Approximate values from a learned model for known or invented materials.

Ir (111)/NaTaO3 (010) stack by ML-r²SCAN+rVV10 (remark: this method failed a lab check) => ideal work of separation (W_sep) 0.68 J/m2
W (110)/WO3 (010) stack by ML-r²SCAN+rVV10 (remark: this method failed a lab check) => ideal work of separation (W_sep) 1.76 J/m2
V (110)/Al-terminated V2AlC (0001) stack by ML-r²SCAN+rVV10 (remark: this method failed a lab check) => ideal work of separation (W_sep) 4.42 J/m2
Pt(111) on BaO(110) (rock salt structure) by ML-r²SCAN+rVV10 (remark: this method failed a lab check) => ideal work of separation (W_sep) 1.43 J/m2
Al (001)/NaCl (110) stack by ML-r²SCAN+rVV10 (remark: this method failed a lab check) => ideal work of separation (W_sep) 0.32 J/m2
Al(111) on Sc2O3(110) (bixbyite structure) by ML-r²SCAN+rVV10 (remark: this method failed a lab check) => ideal work of separation (W_sep) 1.09 J/m2
La(001) on Si-ended La2SiO5(010) (X1 oxyorthosilicate structure) by ML-r²SCAN+rVV10 (remark: this method failed a lab check) => ideal work of separation (W_sep) 1.27 J/m2
Zr(0001) on TiC(110) (rock salt structure) by ML-r²SCAN+rVV10 (remark: this method failed a lab check) => ideal work of separation (W_sep) 5.24 J/m2
NiAl (110)/V-terminated SrVO3 (001) stack by ML-r²SCAN+rVV10 (remark: this method failed a lab check) => ideal work of separation (W_sep) 1.62 J/m2
Pt3Sn (111)/KMgF3 (110) stack by ML-r²SCAN+rVV10 (remark: this method failed a lab check) => ideal work of separation (W_sep) 0.51 J/m2
TiN(001) on Bi2O3(−101) (bismite structure) by ML-r²SCAN+rVV10 (remark: this method failed a lab check) => ideal work of separation (W_sep) 1.00 J/m2
Os (0001)/WSi2 (001) stack by ML-r²SCAN+rVV10 (remark: this method failed a lab check) => ideal work of separation (W_sep) 4.83 J/m2
Pb(111) on LiAlO2(100) (γ-LiAlO2 structure) by ML-r²SCAN+rVV10 (remark: this method failed a lab check) => ideal work of separation (W_sep) 0.33 J/m2
Ir (001)/S-terminated Ti2SC (0001) stack by ML-r²SCAN+rVV10 (remark: this method failed a lab check) => ideal work of separation (W_sep) 2.76 J/m2
CuAu(101) on NbSi2(11−21) (C40 structure) by ML-r²SCAN+rVV10 (remark: this method failed a lab check) => ideal work of separation (W_sep) 2.74 J/m2
CuAu(101) on NaTaO3(010) (orthorhombic perovskite structure) by ML-r²SCAN+rVV10 (remark: this method failed a lab check) => ideal work of separation (W_sep) 0.59 J/m2
Li (110)/PbF2 (111) stack by ML-r²SCAN+rVV10 (remark: this method failed a lab check) => ideal work of separation (W_sep) 1.33 J/m2
Sn (100)/TiC (001) stack by ML-r²SCAN+rVV10 (remark: this method failed a lab check) => ideal work of separation (W_sep) 1.33 J/m2
CuZn (110)/LiF (110) stack by ML-r²SCAN+rVV10 (remark: this method failed a lab check) => ideal work of separation (W_sep) 0.48 J/m2
Pt (001)/Ta-terminated tungsten carbide-structured TaN (0001) stack by ML-r²SCAN+rVV10 (remark: this method failed a lab check) => ideal work of separation (W_sep) 6.49 J/m2
CuAu (101)/PtSi (011) stack by ML-r²SCAN+rVV10 (remark: this method failed a lab check) => ideal work of separation (W_sep) 2.41 J/m2
In (101)/B-terminated TaB2 (0001) stack by ML-r²SCAN+rVV10 (remark: this method failed a lab check) => ideal work of separation (W_sep) 1.62 J/m2
Rh(111) on Ti-ended Ti2AlC(0001) (211 MAX structure) by ML-r²SCAN+rVV10 (remark: this method failed a lab check) => ideal work of separation (W_sep) 6.28 J/m2
Al(111) on NbC(110) (rock salt structure) by ML-r²SCAN+rVV10 (remark: this method failed a lab check) => ideal work of separation (W_sep) 3.53 J/m2
Pt (001)/TaC (001) stack by ML-r²SCAN+rVV10 (remark: this method failed a lab check) => ideal work of separation (W_sep) 3.71 J/m2
Ga (010)/Sr-terminated SrHfO3 (101) stack by ML-r²SCAN+rVV10 (remark: this method failed a lab check) => ideal work of separation (W_sep) 1.13 J/m2
W (110)/Ni2Si (100) stack by ML-r²SCAN+rVV10 (remark: this method failed a lab check) => ideal work of separation (W_sep) 4.65 J/m2
Ni(001) on Li2SiO3(100) (lithium metasilicate structure) by ML-r²SCAN+rVV10 (remark: this method failed a lab check) => ideal work of separation (W_sep) 0.75 J/m2
Ni (111)/TiC (001) stack by ML-r²SCAN+rVV10 (remark: this method failed a lab check) => ideal work of separation (W_sep) 3.44 J/m2
Tl (0001)/C49-structured TiSi2 (010) stack by ML-r²SCAN+rVV10 (remark: this method failed a lab check) => ideal work of separation (W_sep) 1.18 J/m2
K(110) on TiO2(110) (rutile structure) by ML-r²SCAN+rVV10 (remark: this method failed a lab check) => ideal work of separation (W_sep) 1.50 J/m2
TiAl (101)/β-gallia-structured Ga2O3 (100) stack by ML-r²SCAN+rVV10 (remark: this method failed a lab check) => ideal work of separation (W_sep) 1.30 J/m2